ScCoO3 (Pnma), at 300 K; ML-r2SCAN+U; v_median of heat-carrying phonons: 4.34 km/s